# Values estimated by a neural network for possibly hypothetical materials (not simulated directly)

compound & space group & functional & vibrational free energy at 50 K [meV atom⁻¹] \\
\hline
orthorhombic Mn$_2$GePb$_2$O$_8$ & Fdd2, no. 43 & ML-r2SCAN & 60 \\
triclinic Li$_2$Mn$_5$O$_{10}$ & P-1, no. 2 & ML-r²SCAN+U & 75 \\
tetragonal Sc$_4$GaSi$_7$Ir$_8$ & P4/nmm, no. 129 & ML-r2SCAN & 39 \\
cubic Ba$_2$SrFeO$_6$ & Fm-3m, no. 225 & ML-r²SCAN+U & 49 \\
orthorhombic LaDyAl$_2$O$_6$ & Pmn2$_1$, no. 31 & ML-r2SCAN & 72 \\
tetragonal LiFeP & P4/nmm, no. 129 & ML-r2SCAN & 50 \\
orthorhombic Pb$_{15}$HfO$_{17}$ & Pmm2, no. 25 & ML-r²SCAN+rVV10 & 42 \\
orthorhombic CuSnAs$_2$ & Pmn2$_1$, no. 31 & ML-r2SCAN & 27 \\
cubic Ta$_2$Tl$_9$SbS$_{12}$ & I-43m, no. 217 & ML-r²SCAN+rVV10 & 23 \\
monoclinic gallium niobate & P2/c, no. 13 & ML-r2SCAN & 72 \\
monoclinic TlAgV$_2$S$_6$ & C2/c, no. 15 & ML-r2SCAN & 37 \\
orthorhombic LiCrGeS$_4$ & Imma, no. 74 & ML-r2SCAN & 48 \\